The numbers that follow are not calculations or measurements: all are machine-learned estimates of what the specified method would give. Some random noise has been added.

For the B_Si substitutional defect at an interface site in the Mo/SiGe(001) stack (remark: an idealized interface), the segregation energy (minimum dopant energy over interface sites minus its energy within the semiconductor) at the ML-estimated r2SCAN level of theory is -1.0 eV.
Entry for a layer of Ag(001) on a substrate of rock salt-type TiC(001) with 9.4 atoms/nm² of B sandwiched between them (remark: this method has passed no lab check, and failed one on pairs that react): ML-estimated r2SCAN+rVV10 interfacial work of separation (both surfaces relaxed, impurity retained by the one that binds it more strongly) = 2.23 J/m2.
Applied to Cu(001) on Al-ended 211 MAX-type V2AlC(0001) with Al at an areal density of 11.9 nm^-2 where the two meet (remark: this method has passed no lab check, and failed one on pairs that react), ML-estimated r2SCAN+rVV10 gives the interfacial work of separation (both surfaces relaxed, impurity retained by the one that binds it more strongly) as 2.7 J/m².
Within ML-estimated r2SCAN+rVV10, the work of separation (relaxed separated slabs minus the joined interface, per unit area, with the impurity on its preferred side) for the Ag(111)/PdCoO2(01-12) (delafossite structure) interface with S at 1/3 monolayer coverage (remark: this method has passed no lab check, and failed one on pairs that react) comes to 1.2 J/m2.
According to ML-estimated HSE06, the pair binding energy (energy of the isolated neutral defects minus that of the neutral pair) for the 1NN complex of Ru at an interstitial site with C occupying one N site in GaN (P63mc) equals 3.42 eV.
Based on ML-estimated HSE06, the binding energy (energy released when two neutral defects form a neutral pair) for the first-neighbour pair formed by a single Sc interstitial and one Si atom in place of a host Se atom in ZnSe (F-43m) is estimated at 3.6 eV.
Note on the Sb-on-Si substitution and the Cu_i defect side by side in SiGe (remark: all defects neutral): pair binding energy with ML-estimated HSE06 is 0.4 eV.
Checked the ML-estimated r2SCAN interfacial segregation energy (energy at the preferred interface site, taking the semiconductor interior as zero) for Se on the Si sublattice at the interface of YB2 (relaxed from COD 1510853) on Si(001) (remark: an idealized interface) and got -2.6 eV.
